{"compound": "Zn2Ga3", "space_group": "I4/mmm", "method": "ML-r²SCAN", "incompressibility [GPa]": 69}
{"compound": "interface of GaAs0.875Sb0.125 with AlAs0.3125Sb0.6875 on GaAs(001)", "method": "ML-HSE06 + spin-orbit coupling", "remark": "this method failed a lab check", "Ev(first layer) - Ev(second layer) [eV]": -0.24}
{"compound": "amorphous Si0.47La0.42Sc0.11Ox", "method": "ML-r²SCAN", "remark": "a learned potential made the glass", "formation energy [eV atom⁻¹]": -3.39}
{"compound": "CsK2ReO4", "space_group": "I-4", "method": "ML-r²SCAN", "incompressibility [GPa]": 32.9}
{"compound": "CsBiSiO5(110) slab", "space_group": "P-1", "method": "an ML model of the study of adsorption in HSE06+D4 (starting from r²SCAN's structures)", "hydrogen adsorption energy E_ads at the HSE06-D4 level [eV]": -2.88}
{"compound": "amorphous Y0.71Ta0.2La0.09Ox", "method": "ML-r²SCAN+rVV10", "remark": "a learned potential made the glass", "material density [g cm⁻³]": 6.05}
{"compound": "amorphous As21Si14Ge9Te43Se13", "method": "ML-HSE06", "remark": "a learned potential made the glass", "predicted band gap Eg excluding band-tail states [eV]": 1.63}
{"compound": "amorphous titanium strontium hafnium oxynitride (Ti0.49Sr0.31Hf0.2O1.314N0.25)", "method": "ML-r²SCAN+rVV10", "remark": "a learned potential made the glass", "formation energy [eV atom⁻¹]": -3.14}
{"compound": "Cu(111)/PdCoO2(01−11)", "method": "ML-r²SCAN+rVV10", "remark": "this method failed a lab check", "W_sep [J/m^2]": 2.23}
{"compound": "Sr2CeThAs4", "space_group": "P2/m", "method": "ML-HSE06", "predicted bandgap energy [eV]": 0.88}
{"compound": "Eu2PdCo3As4", "space_group": "P-4m2", "method": "ML-r²SCAN", "incompressibility [GPa]": 99}
{"compound": "Bi3S4Cl", "space_group": "C2/m", "method": "ML-r²SCAN", "static εr": 44.1}
{"compound": "ZrVSi/BP(110) stack", "method": "ML-r²SCAN with HSE06 band edges", "remark": "this method failed a lab check", "barrier height ΦBn [eV]": 1.30}
{"compound": "K2NaNbO4", "space_group": "I-4", "system": "neutral O vacancy defect, under oxygen-rich conditions", "method": "ML-r²SCAN", "E_f [eV]": 5.78}
{"compound": "Sc10V4O25", "space_group": "I-4", "system": "neutral O vacancy defect, under oxygen-rich conditions", "method": "ML-r²SCAN", "E_f [eV]": 3.10}
{"compound": "amorphous Ga81Mg15Ti4 oxynitride with 11% N", "method": "an ML model of a learned potential", "mass density ρm [g cm⁻³]": 4.14}
{"compound": "FeSi2Bi", "space_group": "P-1", "method": "ML-r²SCAN+rVV10", "predicted bandgap energy [eV]": 0.00}
{"compound": "Li2CoCrS4", "space_group": "C2/m", "method": "ML-HSEsol", "heat of formation [eV atom⁻¹]": -1.08}
{"compound": "RbBiSnTe3", "space_group": "P21/m", "method": "ML-r²SCAN+rVV10", "mh* [m₀]": 1.00}
{"compound": "LaPdPtGa2", "space_group": "P4/nmm", "method": "ML-PBEsol + spin-orbit coupling", "intrinsic resistivity at 300 K [μΩ·cm]": 55}
{"compound": "interface of In0.75Al0.25As with GaAs on GaAs(001)", "method": "ML-HSE06 + spin-orbit coupling", "remark": "this method failed a lab check", "Ec(second layer) - Ec(first layer) [eV]": 0.23}
{"compound": "Lu2Co(SeO4)2(TeO3)2", "space_group": "P-1", "method": "ML-r²SCAN+U and HSE06", "electronic contribution to the dielectric constant": 3.31}
{"compound": "amorphous hafnium yttrium oxynitride (Hf0.86Y0.14O0.809N0.747)", "method": "ML-r²SCAN with HSE06's shift", "remark": "a learned potential made the glass; this method failed a lab check", "predicted Tauc optical gap [eV]": 3.25}
{"compound": "film of OsSi(110) on Ca2Sn(100)", "method": "ML-r²SCAN+rVV10 with HSE06 band edges", "Ev(film) - Ev(substrate) [eV]": -0.02}